Estimated by a model fitted to DFT

| Compound | Functional | Remark | W_sep [J/m2] |
|---|---|---|---|
| Pt₂Si (112) [I4/mmm] grown on Cu₃VSe₄ (110) [P4̄3m] | ML-estimated r2SCAN+rVV10 | this method failed a lab check: work of separation | 1.23 |